Rough figures, taken from calculations and perturbed at random

approximate HSE06 run on monoclinic HfO2 [P21/c], substitutional In on the Hf sublattice paired with a Ta atom occupying a Hf site finished: E(-1/-2) − E_VBM = 5.1 eV